Calculated results with some random noise added

approximate HSE06 hybrid DFT run on zircon (ZrSiO4), Va_Zr-H_i complex finished: pairing energy (Va_Zr′′ + H_i^{•} → (Va_Zr-H_i)′, energy released on pairing) = 2.49 eV
approximate HSE06 hybrid DFT run on diamond (C), Si_C-Va_C complex finished: pairing energy (Si_C^{×} + Va_C′ → (Si_C-Va_C)′, energy released on pairing) = 5.63 eV
approximate HSE06 hybrid DFT run on wurtzite GaN (P63mc), Al on Ga's site next to interstitial N finished: pairing energy (Al_Ga^{×} + N_i′ → (Al_Ga-N_i)′, energy released on pairing) = 0.57 eV
approximate HSE06 hybrid DFT run on monoclinic ZrO2 (P21/c), Ge on Zr's site next to a vacancy of O finished: pairing energy (Ge_Zr′′ + Va_O^{••} → (Ge_Zr-Va_O)^{×}, energy released on pairing) = 1.93 eV